Surrogate-model predictions

| Compound | Theory | Remark | Ideal work of separation [J/m2] |
|---|---|---|---|
| film of Nb(110) on Na₂O(111) | estimated r2SCAN+rVV10 | this method failed a lab check: a work of adhesion's change between two substrates | 0.4 |
| Pmmn Ag3Sn(100) on P-3m1 ZrTe2(0001) | estimated r2SCAN+rVV10 | - | 0.6 |
| hexagonal Zr₅Al₃C(0001) grown on trigonal Ag₂BaS₂(0001) | estimated r2SCAN+rVV10 | this method failed a lab check: work of separation | 2.1 |
| tetragonal In(110) grown on orthorhombic GeS(100) | estimated r2SCAN+rVV10 | this method failed a lab check: work of separation | 0.5 |
| tetragonal PdHg(101) grown on tetragonal Ti₅Te₄(100) | estimated r2SCAN+rVV10 | - | 0.8 |
| P63/mmc Nb4AlC3(0001) on R-3m Y2C(0001) | estimated r2SCAN+rVV10 | - | 2.9 |
| I4/mmm Ca2ZnN2(001) on P4/nmm AgLaOS(001) | estimated r2SCAN+rVV10 | - | 1.4 |
| P213 RuSi(100) on C2/m MgV2O6(001) | estimated r2SCAN+rVV10 | - | 1.3 |
| cubic Fe₄N(100) grown on cubic TiRe(111) | estimated r2SCAN+rVV10 | - | 5.4 |
| cubic SrS(100) grown on tetragonal AgIn₅Se₈(001) | estimated r2SCAN+rVV10 | - | 0.5 |
| P63/mmc Lu(10-10) on P-6m2 ZrTe(10-10) | estimated r2SCAN+rVV10 | - | 2 |
| Fm-3m LaTe(100) on P42/nmc ZrO2(001) | estimated r2SCAN+rVV10 | this method failed a lab check: work of separation | 0.9 |
| film of Au(001) on baddeleyite-type HfO₂(001) | estimated r2SCAN+rVV10 | this method failed a lab check: a work of adhesion's change between two substrates | 0.8 |
| tetragonal In(101) grown on cubic HoTl(100) | estimated r2SCAN+rVV10 | - | 2.1 |
| rhombohedral Zr₃O(101̄1) grown on cubic Li(110) | estimated r2SCAN+rVV10 | - | 1.8 |
| cubic YbIn(111) grown on rhombohedral RbTmS₂(101̄4) | estimated r2SCAN+rVV10 | this method failed a lab check: work of separation | 1.1 |